{"formula": "Ge2Ni3(AsO4)3", "sg": "C2/c, #15", "xc": "ML-r2SCAN", "me* [mₑ]": 5.1}
{"formula": "Ac2GaAlO6", "sg": "Fm-3m, #225", "xc": "ML-r2SCAN", "me* [mₑ]": 0.38}
{"formula": "La12NbSb3O28", "sg": "C2/m, #12", "xc": "ML-r2SCAN", "me* [mₑ]": 2.45}
{"formula": "SrCdTi2O6", "sg": "P4/mmm, #123", "xc": "ML-HSE06 with spin-orbit coupling where it matters, over all directions", "me* [mₑ]": 0.70}